Estimated by a model fitted to DFT

compound; space group; system; functional; result
Sc2O3; -; Pt_int carrying total charge 0, bixbyite; ML-predicted r2SCAN; rate-limiting migration barrier 1.48 eV
HfO2; -; In atom at an interstitial site, q = +3, monoclinic; ML-predicted r2SCAN; activation energy for migration 2.34 eV
BAs; F-43m; tantalum hopping via vacancies, zinc-blende, on B's site, paired with a vacancy of B, charge +1; ML-r2SCAN; migration barrier 4.18 eV
Ga2O3; C2/m; interstitial Fe diffusion, β-phase, charge 0; ML-r2SCAN; energy barrier for diffusion (excluding formation) 0.25 eV
zinc-blende CdTe; -; Mo atom at an interstitial site in charge state +2; ML-predicted r2SCAN; energy barrier for diffusion (excluding formation) 0.85 eV
ZrO2; -; 0 state of Se(O) diffusing via V(O), monoclinic; ML-estimated r2SCAN; diffusion barrier 2.84 eV
SiC; -; N_Si–V_Si pair in the +3 charge state, 4H; ML-estimated r2SCAN; diffusion barrier 5.92 eV
BeO; -; diffusing Y interstitials, q = +3, wurtzite; surrogate r2SCAN; migration barrier 2.04 eV